Within ML-r²SCAN, a TiSi2/GaN(0001) stack is found to have a specific interface energy γi of 0.8 J/m².
Within ML-r²SCAN, a Ni2Ga3/AlN(10-10) stack is found to have a specific interface energy γi of 2.3 J/m².
a HfCo/InAlAs2(001) stack was studied in ML-r²SCAN, where its specific interface energy γi equals 0.6 J/m².
Within ML-r²SCAN, a MgIr2/InAs(001) stack is found to have a specific interface energy γi of 0.7 J/m².
a Cr/InAlAs2(110) stack was studied in ML-r²SCAN, where its specific interface energy γi equals 1.6 J/m².
a Hf2Ga/diamond(110) stack was studied in ML-r²SCAN, where its specific interface energy γi equals 2.9 J/m².
Within ML-r²SCAN, a HfSn/4H-SiC(000-1) stack is found to have a specific interface energy γi of 1.3 J/m².
a Ga/GaP(001) stack was studied in ML-r²SCAN, where its specific interface energy γi equals 0.7 J/m².
a NiAl/Ge(111) stack was studied in ML-r²SCAN, where its specific interface energy γi equals 1.1 J/m².
ScPt on 4H-SiC(0001) was studied in ML-r²SCAN, where its specific interface energy γi equals 1.6 J/m².
a TiIr/Si(110) stack, with H segregated at the interface was studied in ML-r²SCAN, where its specific interface energy γi equals 0.4 J/m².
LaRh3 on BAs(110) was studied in ML-r²SCAN, where its specific interface energy γi equals 0.1 J/m².
Within ML-r²SCAN, an ErPt2/AlSb(001) stack is found to have a specific interface energy γi of 0.2 J/m².
a NbPd3/InAlAs2(001) stack was studied in ML-r²SCAN, where its specific interface energy γi equals 0.5 J/m².
Within ML-r²SCAN, a PtSn2/Si(110) stack is found to have a specific interface energy γi of 0.6 J/m².
Within ML-r²SCAN, WIr3 on β-Ga2O3(100) is found to have a specific interface energy γi of 2.8 J/m².